Surrogate-model predictions

compound & method & remark & result \\
\hline
P-31m Ta2N(0001) on R-3c NaNO3(0001) & ML-estimated r²SCAN+rVV10 & this method failed a lab check: work of separation & ideal work of separation (W_sep) 4.21 J m-2 \\
rock-salt InTe (111) on a face-centered cubic Ni (111) substrate & ML-estimated r²SCAN+rVV10 & - & ideal work of separation (W_sep) 1.92 J m-2 \\
cubic LaRu2 (110) on an orthorhombic Ti3B4 (001) substrate & ML-estimated r²SCAN+rVV10 & - & ideal work of separation (W_sep) 3.97 J m-2 \\
rhombohedral Bi (01-12) on an orthorhombic Cs2S3 (110) substrate & ML-estimated r²SCAN+rVV10 & this method failed a lab check: work of separation & ideal work of separation (W_sep) 0.24 J m-2 \\
β-Ta2N (10-10) on a bcc Mo (110) substrate & ML-estimated r²SCAN+rVV10 & - & ideal work of separation (W_sep) 4.43 J m-2 \\
P4/mmm MnPd(110) on P21/m V2O5(001) & ML-estimated r²SCAN+rVV10 & this method failed a lab check: work of separation & ideal work of separation (W_sep) 1.89 J m-2 \\
La (111) on ZnGa2O4 (001) & ML-estimated r²SCAN+rVV10 & this method failed a lab check: a work of adhesion's change between two substrates & separation work 2.02 J m-2 \\
cubic Co2MnGa (100) on a trigonal CaCd2P2 (10-11) substrate & ML-estimated r²SCAN+rVV10 & this method failed a lab check: work of separation & ideal work of separation (W_sep) 2.11 J m-2 \\
Pnma IrSi(010) on Pnma MoO3(100) & ML-estimated r²SCAN+rVV10 & this method failed a lab check: work of separation & ideal work of separation (W_sep) 1.47 J m-2 \\
tetragonal WSi2 (001) on an orthorhombic Nb3B4 (101) substrate & ML-estimated r²SCAN+rVV10 & - & ideal work of separation (W_sep) 4.06 J m-2 \\
hexagonal NbB2 (10-11) on a bcc Cs (110) substrate & ML-estimated r²SCAN+rVV10 & - & ideal work of separation (W_sep) 0.94 J m-2 \\
tetragonal Nb5Te4 (110) on an orthorhombic LaRh (001) substrate & ML-estimated r²SCAN+rVV10 & - & ideal work of separation (W_sep) 1.33 J m-2 \\